Estimates from a network trained on simulations for materials that may not exist (not simulated directly):

ML-r²SCAN+rVV10 run on AgNa2BiI6 in C2 finished: cohesive energy with SOC = 2.21 eV/atom
ML-r2SCAN run on K4Ni3Pt in Pmm2 finished: cohesive energy with SOC = 2.64 eV/atom
ML-r2SCAN run on Ta6Cr2Ga3B11 in P63/mmc finished: cohesive energy with SOC = 6.50 eV/atom
ML-r2SCAN run on ZrSc2In2CuSn2Au in I4mm finished: cohesive energy with SOC = 4.03 eV/atom